According to ML-r²SCAN+U, Ni2As2O7 (#8) has an effective mass of electrons of 0.41 m_0.
According to ML-r²SCAN+rVV10, bilayer VOsSe4 (remark: this method failed a lab check) has a work of separation W_sep of 0.369 J/m2.
According to ML-r²SCAN+rVV10 with HSE06 band edges, trigonal SnSe2(0001) grown on ferroelectric orthorhombic HfO2(100) has a valence band offset (SnSe2 relative to HfO2) of 1.86 eV.
According to ML-DFT-r2SCAN, BaSrCa2Zn2Ag2Pd4 (#164) has a plasma frequency of 4.00 eV.
According to ML-DFT-HSE06, K2LaTh5O11N (Pm) has a predicted electronic band gap of 3.81 eV.
At the ML-r²SCAN+rVV10 with HSE06 band edges level, hexagonal WSe2(0001) grown on cubic MgSe2(100) shows a valence band offset (WSe2 relative to MgSe2) of 0.77 eV.
According to ML-DFT-r2SCAN, La2Cu3CaGa4 (#166) has a G-modulus of 28.0 GPa.
According to ML-r²SCAN+rVV10, the (01-12) facet of CoSb2Te5 (#166) has a work function Φ of 4.75 eV.
At the ML-r²SCAN+rVV10 level, the (0001) surface of Gd(SH)S (R-3m) shows a VBM depth below vacuum of 5.30 eV.
According to ML-DFT-HSE06, K2BeSnTe4 (Fddd) has a predicted electronic band gap of 1.36 eV.
According to ML-DFT-r2SCAN, Y2O2(MoO4) (#142) has an electronic part of the relative permittivity (εel) of 4.12.
According to ML-r²SCAN+rVV10, β′-TaRu(101) on a cubic GaN(110) substrate, lattice match 2 (remark: this method failed a lab check) has a W_sep of 3.24 J/m2.
According to ML-DFT-r2SCAN, the BeNi/ZrO2 interface (remark: a learned potential made the glass) has a W_sep (unrelaxed) of 2.87 J/m2.
According to ML-r²SCAN+rVV10, a-Si-Al-B-O-N (cation ratio Si:Al:B = 68:26:6, N/(N+O) = 0.32) (remark: a learned potential made the glass) has a formation energy relative to the pure elements of -2.30 eV/atom.
At the ML-DFT-r2SCAN level, the SiGe(100)/TaIr3 interface shows an interface energy of 0.55 J/m2.
According to ML-DFT-r2SCAN, the (1 0 1) facet of AlBO3 (#62) has a surface energy per unit area of 1.00 J/m2.